Properties predicted by machine learning for possibly hypothetical materials (not calculations)

compound	symmetry	method	vibrational free energy (200 K) [meV/atom]
Ba4Se3ZrO12	R-3m	ML-r2SCAN+U	37.3
F6 Ge1 Ni1	#148	ML-r2SCAN+U	50.4
Na2Li8O5	C2/m	ML-r2SCAN	66.6
V3Al	Pm-3n	ML-r2SCAN	27.7
As3 Cs1 O8	#11	ML-r2SCAN	65.0
zinc copper fluoride ZnCu2F6	#162	ML-r2SCAN+U	33.5
CoF2	P42/mnm	ML-r2SCAN+U	36.3
CaY3CO3	Pm-3m	ML-r2SCAN	41.9